Learned estimates of DFT results for materials that may not exist (not first-principles results).

ML-r²SCAN + spin-orbit coupling gives Ge2Nb2O7 (C2/m) a valence spin splitting coefficient α of 0.0000 eV Å.
ML-r²SCAN + spin-orbit coupling predicts that LiCaSb (F-43m, No. 216) has a valence spin splitting coefficient α of 0.1029 eV Å.
ML-r²SCAN + spin-orbit coupling predicts that KTaCaO4 (P21/c) has a valence spin splitting coefficient α of 0.0000 eV Å.
ML-r²SCAN + spin-orbit coupling gives Sn2AlAsSe5 (Pnma, No. 62) a valence spin splitting coefficient α of 0.0000 eV Å.
ML-r²SCAN + spin-orbit coupling gives Ag2Sb4Se7 (P2_1/c, No. 14) a valence spin splitting coefficient α of 0.0000 eV Å.
ML-r²SCAN + spin-orbit coupling predicts that Cs3AgZn2Br8 (P-3m1, No. 164) has a valence spin splitting coefficient α of 0.0000 eV Å.
ML-r²SCAN + spin-orbit coupling predicts that ZnMgPF (I-4c2, No. 120) has a valence spin splitting coefficient α of 0.0666 eV Å.
ML-r²SCAN + spin-orbit coupling predicts that Ca5PbS6 (C2/m, No. 12) has a valence spin splitting coefficient α of 0.0000 eV Å.
ML-r²SCAN + spin-orbit coupling gives Sn5H9NO (P21/c) a valence spin splitting coefficient α of 0.0000 eV Å.
ML-r²SCAN + spin-orbit coupling gives Rb2CdGeTe4 (I-42m, No. 121) a valence spin splitting coefficient α of 0.0917 eV Å.
ML-r²SCAN + spin-orbit coupling gives Sr3BiScO6 (P2_1/c, No. 14) a valence spin splitting coefficient α of 0.0000 eV Å.
ML-r²SCAN + spin-orbit coupling predicts that AgBi2Se3F (P2_1/m, No. 11) has a valence spin splitting coefficient α of 0.0000 eV Å.
ML-r²SCAN + spin-orbit coupling predicts that YO2 (C2/m, No. 12) has a valence spin splitting coefficient α of 0.0000 eV Å.
ML-r²SCAN + spin-orbit coupling predicts that Cs3YBr6 (P2, No. 3) has a valence spin splitting coefficient α of 0.0889 eV Å.
ML-r²SCAN + spin-orbit coupling predicts that C12H16Sr5Cl2N28O2 (P-1, No. 2) has a valence spin splitting coefficient α of 0.0000 eV Å.
ML-r²SCAN + spin-orbit coupling predicts that Ag6TeS2 (C2/c, No. 15) has a valence spin splitting coefficient α of 0.0000 eV Å.